{"formula": "amorphous Al67Y17Lu16 oxide", "xc": "ML-r2SCAN+rVV10", "remark": "a learned potential made the glass", "density [g/cm³]": 4.66}